Machine-learning estimates for real and hypothetical materials (not first-principles results).

[ML-r²SCAN+rVV10] tantalum oxide nitride (10-1) surface (space group P21/c, #14): ionization potential = 6.62 eV
[ML-r²SCAN+rVV10] H15C12SN3O3 (space group P1, #1): valence-band hole effective mass = 7.9 m₀
[an ML model of a dielectric-dependent hybrid + SOC] SrHfO3/LaGa0.5In0.5O3 on LaAl0.75Sc0.25O3(001) (remark: this method failed a lab check): valence-band edge of the first layer above that of the second layer = -0.40 eV
[ML-HSE06] Ir8Zn5Zr6Hf (space group Cmcm, #63): predicted bandgap energy = 0.00 eV
[ML-HSE06] zinc metagermanate (space group R-3, #148), N(O) (remark: further charges may be stable): (0/-1) defect level above the top of the valence band = 2.23 eV
[ML-r²SCAN+rVV10] LaZn5(10-10)/PtSn(10-10) stack, lattice match 2 (remark: this method failed a lab check): ideal work of separation = 2.33 J/m^2
[ML-HSE06 + SOC] Ga0.75In0.25Sb/AlSb heterojunction grown on Al0.8125Ga0.1875Sb(001) (remark: this method failed a lab check): conduction-band edge of the second layer above that of the first layer = 0.64 eV
[ML-r2SCAN] Mo2Ga7Nb21C10 (space group Immm, #71): K_0 = 211 GPa
[ML-r2SCAN] ordered Cs1.5Rb0.5RuO4 (10-11) surface (space group P-3m1, #164), from the bulk band edges: ionization potential = 3.59 eV
[ML-r2SCAN] Cd3ScLi3Ge2O10 (space group C2/c, #15): electron effective mass = 0.39 m₀
[ML-r2SCAN] Pt4Pd5Mo (space group P4/mmm, #123): K_0 = 228 GPa
[ML-r2SCAN] Rh2Pt9Ru3Ni (110) surface (space group P-42m, #111): γ_surf = 2.12 J/m^2
[ML-r²SCAN+rVV10] W(110) on CoSi2(110) (fluorite structure) (remark: this method failed a lab check): ideal work of separation = 4.88 J/m^2
[ML-HSE06] PaBa2P3 (space group C2/m, #12): predicted bandgap energy = 1.22 eV
[ML-HSE06, on the structure from r²SCAN+rVV10] RbErCdCl6 (space group P312): HSE06 electronic dielectric constant = 2.60
[ML-r²SCAN with HSE06's shift] amorphous La0.48Hf0.3Ti0.22Ox (remark: a learned potential made the glass; this method failed a lab check): predicted band gap energy by the Tauc method = 4.65 eV
[ML-r2SCAN] Fe2SbSe4 (011) surface (space group P-1, #2): ΔE_N* (r2SCAN) = 1.66 eV
[ML-r²SCAN+rVV10] GaAuSe2 (space group P42/m, #84): rigidity modulus = 8.1 GPa
[ML-r²SCAN+rVV10 with HSE06 band edges] Sn(100)/ML GaTe (remark: this method failed a lab check): n-type barrier height = 0.64 eV
[ML-r²SCAN+rVV10] VCu3S4 (100) surface (space group P-43m, #215): ionization potential = 4.50 eV
[ML-r2SCAN] S2Pb3 (11-23) surface (space group R-3c, #167): workfunction = 3.83 eV
[ML-r2SCAN] PtGe2 on GaAs(001): interface energy per unit area = 0.78 J/m^2
[ML-r2SCAN] Pd solute in W at 750 K: grain boundary segregation free energy = -1.48 eV
[ML-r²SCAN with HSE06 band edges] Ba2C5N8 (space group Pmn21, #31), V(N) (remark: further charges may be stable): (+1/0) defect level above the top of the valence band = 2.91 eV
[an ML model of a dielectric-dependent hybrid + SOC] β-AlGaO3/β-Ga0.5Al1.5O3 heterojunction grown on β-Ga2O3(010) (remark: this method failed a lab check): valence-band edge of the first layer above that of the second layer = 0.13 eV
[ML-r²SCAN+rVV10 with HSE06 band edges] SrSe(100)/CuGaTe2(101): valence-band edge of the film above that of the substrate = -0.93 eV
[ML-r2SCAN] Bi2Sr4O9 (space group P21/c, #14): ε_∞ = 4.35
[ML-r²SCAN+rVV10] AlAcN (space group P4/nmm, #129): ΔH_f = -1.03 eV atom⁻¹
[ML-r²SCAN+rVV10 with HSE06 band edges] Ti(0001)/ML WSe2 (remark: this method failed a lab check): n-type barrier height = 0.75 eV
[ML-r2SCAN] Ti3Rh2NiGa3 (space group P-62m): intraband plasma frequency = 1.81 eV
[ML-r²SCAN+U+rVV10] NH4TiPO4·H2O (space group Pmn21, #31): valence-band hole effective mass = 3.8 m₀
[ML-r2SCAN] Rh4Mg9Sm11 (space group Cmmm, #65) (remark: 4f levels left out): predicted bandgap energy = 0.00 eV